{"compound": "Bi3Sr on amorphous ZrO2 with 7 O/nm² between them", "method": "ML-r2SCAN", "remark": "a learned potential made the glass", "unrelaxed work of separation [J/m²]": 3.00}
{"compound": "cubic H6InLa", "space_group": "Fm-3m, no. 225", "method": "ML-r2SCAN", "mean electron effective mass [electron masses]": 0.35}
{"compound": "CFe2Ir9", "space_group": "P4/mmm", "method": "ML-r2SCAN", "formation energy [eV per atom]": -0.02}
{"compound": "orthorhombic AsO4VZn", "space_group": "Imma, no. 74", "method": "ML-r²SCAN+U", "hole mass [m_e]": 2.84}
{"compound": "monoclinic Cs3LaPu2Te6", "space_group": "C2/m, no. 12", "method": "ML-r²SCAN+rVV10", "formation energy [eV per atom]": -1.58}
{"compound": "amorphous La0.59Si0.26Al0.11Zr0.04O1.65", "method": "ML-r²SCAN with HSE06's shift", "remark": "a learned potential made the glass; this method failed a lab check", "estimated Tauc gap [eV]": 5.71}
{"compound": "tetragonal Be3CdSe4", "space_group": "I-42m, no. 121", "method": "ML-r²SCAN+rVV10", "mean electron effective mass [electron masses]": 0.37}
{"compound": "rhombohedral Eu2Re6S11", "space_group": "R-3c, no. 167", "method": "ML-r2SCAN", "formation energy [eV per atom]": -1.03}
{"compound": "W(110)/Sr2TiO4(001) (K2NiF4 structure)", "method": "ML-r²SCAN+rVV10 with HSE06 band edges", "electron barrier [eV]": -0.19}
{"compound": "CsSnBi", "space_group": "Pnma", "system": "Ba on Cs's site", "method": "an ML model of the study of a defect (r²SCAN, against HSE06's band edges)", "remark": "further charges may be stable", "defect's formation energy in mid-gap, under the growth that favours it [eV]": 0.50}
{"compound": "monoclinic AlMo2N8Si3", "space_group": "C2, no. 5", "method": "ML-r²SCAN, averaged at 300 K, over all directions", "mean hole mass [mₑ]": 2.00}
{"compound": "amorphous Hf0.55Te0.24Bi0.21O1.89", "method": "ML-r2SCAN", "remark": "a learned potential made the glass", "static dielectric constant": 19.4}
{"compound": "La2Pd4CuFe3", "space_group": "P-421m", "method": "ML-r2SCAN", "bulk modulus [GPa]": 110}
{"compound": "rhombohedral Ir25Mn3", "space_group": "R3, no. 146", "system": "(0001) face", "method": "ML-r2SCAN", "surface energy [J/m²]": 2.37}
{"compound": "ordered inverse spinel Mg2O4Ti", "system": "cobalt atom occupying a titanium lattice site", "method": "ML-r²SCAN with HSE06 band edges", "remark": "further charges may be stable", "transition level above valence band (+1/0) [eV]": 1.27}
{"compound": "rhombohedral MoN3Sm", "space_group": "R3c, no. 161", "system": "(11-20) face", "method": "ML-r2SCAN", "surface energy [J/m²]": 1.33}
{"compound": "cubic Ba3O12Pu4", "space_group": "Im-3, no. 204", "system": "plutonium on the oxygen site", "method": "ML-DD-RSH-CAM", "remark": "further charges may be stable", "transition level above valence band (+1/0) [eV]": 2.78}
{"compound": "monoclinic CaIrO3", "space_group": "C2/c, no. 15", "system": "(010) face", "method": "ML-r2SCAN", "work function [eV]": 4.49}
{"compound": "amorphous Fe73Ta10In17", "method": "ML-r2SCAN", "remark": "a learned potential made the glass", "formation energy [eV/atom]": 0.20}
{"compound": "rhombohedral BaO24V6Zr4", "space_group": "R-3, no. 148", "system": "(10-14) face, from the bulk band edges", "method": "ML-r2SCAN", "ionization potential [eV]": 8.02}
{"compound": "triclinic As3Bi2O18Sb3", "space_group": "P-1, no. 2", "method": "ML-HSE06", "formation energy [eV per atom]": -1.29}
{"compound": "junction between In0.125Ga0.875As0.25Sb0.75 and InAs, strained to Al0.25Ga0.75Sb (110)", "method": "ML-HSE06 + spin-orbit coupling", "remark": "this method failed a lab check", "hole barrier from the first layer into the second [eV]": 0.53}
{"compound": "amorphous As28Se72", "method": "ML-r²SCAN+rVV10", "remark": "a learned potential made the glass", "formation energy [eV/atom]": 0.01}
{"compound": "Ba3Ge6Ir2O16", "space_group": "C2", "system": "(001) surface", "method": "ML-r2SCAN", "surface energy [J/m²]": 0.80}